# Neural-network predictions for real and hypothetical materials

With ML-DFT-HSE06, we obtain for a-Ge₀.₂₁Sb₀.₂₂S₀.₅₇ (remark: a learned potential made the glass) a predicted bandgap without tail states of 2.3 eV.
With ML-r2SCAN+D3, we obtain for a-As₀.₀₈Sb₀.₂₅S₀.₆₇ (remark: a learned potential made the glass) a predicted bandgap without tail states of 1.6 eV.
Calculations on amorphous As38Mg35Al27 oxide with ML-DFT-HSE06 (remark: a learned potential made the glass) yield a predicted band gap including tail states of 4.7 eV.
Calculations on a-Si₀.₄₃La₀.₃₅Ti₀.₂₂O₁.₈₂₅ with ML-DFT-r2SCAN (remark: a learned potential made the glass) yield a predicted band gap including tail states of 3.5 eV.
With ML-DFT-HSE06, we obtain for amorphous silicon scandium strontium yttrium oxynitride (Sc/(Si+Sc+Sr+Y) = 0.26, Sr/(Si+Sc+Sr+Y) = 0.25, Y/(Si+Sc+Sr+Y) = 0.08, N/(N+O) = 0.26) (remark: a learned potential made the glass) a predicted band gap including tail states of 4.1 eV.
Calculations on amorphous Al62Ga28La10 oxide with ML-DFT-r2SCAN (remark: a learned potential made the glass) yield a predicted band gap including tail states of 3.8 eV.
With ML-DFT-HSE06, we obtain for a-Ge₀.₂₁As₀.₁₅Sb₀.₂₆Te₀.₃₁Se₀.₀₇ (remark: a learned potential made the glass) a predicted bandgap without tail states of 1.3 eV.
With ML-DFT-HSE06, we obtain for a-Ge₀.₁₉Sb₀.₂₂Se₀.₃₈S₀.₂₁ (remark: a learned potential made the glass) a predicted bandgap without tail states of 2.2 eV.